# Machine-learning estimates for materials that may not exist

When tin dissolved at low concentration in chromium (Cr) (P6/mmm) is calculated with ML-r²SCAN, the impurity solution energy relative to its pure element is 0.86 eV. When amorphous As-Ga-S (26 at.% Ga and 25 at.% S, balance As) is calculated with ML-r2SCAN with HSE06's shift (remark: a learned potential made the glass; this method failed a lab check), the estimated Tauc optical gap is 1.26 eV. We ran ML-r²SCAN on V7WC8 (Fm-3m) (remark: without LO-TO splitting) and found that its highest Γ-point phonon frequency is 725 cm^-1. We ran ML-HSE06 + spin-orbit coupling on the In0.9375Ga0.0625As0.75P0.25/In0.75Ga0.25As0.875P0.125 heterojunction on a (001) InAs0.25P0.75 substrate (remark: this method failed a lab check) and found that its CBM of In0.75Ga0.25As0.875P0.125 relative to In0.9375Ga0.0625As0.75P0.25 is -0.02 eV. When a ZnS (110) (F-43m)/ZnIn2Se4 (100) (I-4) stack is calculated with ML-r2SCAN+rVV10 with HSE06 band edges, the VBM of ZnS relative to ZnIn2Se4 is -0.11 eV. We ran ML-HSE06 + spin-orbit coupling on the InAs/In0.1875Al0.8125As0.6875Sb0.3125 heterojunction on a (110) InAs substrate (remark: this method failed a lab check) and found that its CBM of In0.1875Al0.8125As0.6875Sb0.3125 relative to InAs is 0.98 eV. We ran ML-r2SCAN+rVV10 on Cd3S2BrCl (P2_13) and found that its hole effective mass is 2.87 m_0. When SrZrO3/Sr0.5Pb0.5Zr0.5Ge0.5O3 on SrTiO3(001) is calculated with an ML model of a dielectric-dependent hybrid + spin-orbit coupling (remark: this method failed a lab check), the CBM of Sr0.5Pb0.5Zr0.5Ge0.5O3 relative to SrZrO3 is -0.40 eV. When CaGaSb2 (Cm) is calculated with ML-r²SCAN, the compression modulus is 40.2 GPa. When Hf15ZrO32 (Im-3m) is calculated with ML-r²SCAN, the static ε_r is 28.6. When a-ZrO2 with a crystalline NbTaN2 overlayer is calculated with ML-r²SCAN (remark: a learned potential made the glass; this method failed a lab check), the effective work function is 3.89 eV. We ran ML-r2SCAN with HSE06's shift on amorphous Mo87Y13 oxide (remark: a learned potential made the glass; this method failed a lab check) and found that its estimated Tauc optical gap is 4.01 eV. We ran ML-r2SCAN+rVV10 with HSE06 band edges on a TiS2 (0001) (P-3m1)/CdCl2 (0001) (R-3m) stack and found that its VBM of TiS2 relative to CdCl2 is 2.77 eV. When K8Sr8BiV7O32 (P1) is calculated with ML-r²SCAN, the static ε_r is 11.2. When Zn2AgO3 (P-1) is calculated with ML-r²SCAN, the estimated energy gap is 0.22 eV. We ran ML-HSE06 on BeTl2CoSiS5 (P21/c) and found that its ion-clamped dielectric constant is 5.95. We ran ML-r²SCAN on ZrNiGa (F-43m) and found that its modulus of rigidity is 57 GPa. When P-4m2 CdZnTe2(100) [zincblende (110)] on F-43m BeTe(110) is calculated with ML-r2SCAN+rVV10 with HSE06 band edges, the VBM of CdZnTe2 relative to BeTe is -0.03 eV. We ran ML-r2SCAN+U on the V–In antisite pair in InVF7 (P2_1/c) (charge: 0) and found that its total energy change on exchanging the positions of two nearby atoms is 0.83 eV. We ran ML-r²SCAN on VSnAl (Imma) and found that its estimated energy gap is 0.00 eV. When a vacancy on the O sublattice (V_O) in Bi6Ti3TeO18 (P1) (in the growth that favours it most) is calculated with ML-r2SCAN with HSE06 band edges (remark: further charges may be stable), the formation energy with the Fermi level at midgap is 1.04 eV. When Sc3OsPd6C8 (P2/m) is calculated with ML-r²SCAN, the resistivity ρ at 300 K is 50 μΩ·cm. When amorphous yttrium zinc tin oxide (Zn/(Y+Zn+Sn) = 0.32, Sn/(Y+Zn+Sn) = 0.28) is calculated with ML-r2SCAN+rVV10 (remark: a learned potential made the glass), the mass density is 5.78 g/cm³. We ran ML-HSE06 + spin-orbit coupling on the In0.125Ga0.875As/In0.8125Ga0.1875As0.4375P0.5625 heterojunction on a (001) GaAs substrate (remark: this method failed a lab check) and found that its VBM of In0.125Ga0.875As relative to In0.8125Ga0.1875As0.4375P0.5625 is 0.10 eV. We ran ML-r²SCAN on BaPdAg2Ga (R-3m) and found that its ω_p is 4.60 eV. When BaCuMg2F8 (P-1) is calculated with ML-r2SCAN+U, the estimated energy gap is 3.32 eV. We ran ML-r2SCAN+U on K2Cu3ZnF12 (R-3m) and found that its E_form is -2.20 eV atom⁻¹. When a (110)-oriented surface of Li8N5 (Pbam) is calculated with ML-RPBE, the adsorption energy of atomic hydrogen at the GGA-RPBE level is -0.52 eV. When MnPt (110) (P4/mmm)/Mo2C (111) (Pbcn) is calculated with ML-r2SCAN+rVV10 (remark: this method failed a lab check), the interfacial work of separation is 3.80 J/m^2. When a neutral vacancy on the O sublattice (V_O) in Sr2Y2O5 (C2/m) (O-rich) is calculated with ML-HSE06, the E_f is 6.65 eV. We ran ML-r2SCAN+U on FeSeO3 (R-3) and found that its E_form is -1.17 eV atom⁻¹. When a (213)-oriented surface of TiPt8 (I4/mmm) is calculated with an ML model of the study of adsorption in HSE06+D4 (starting from r2SCAN+rVV10's structures), the ΔE_ads of S (HSE06-D4) is -2.22 eV.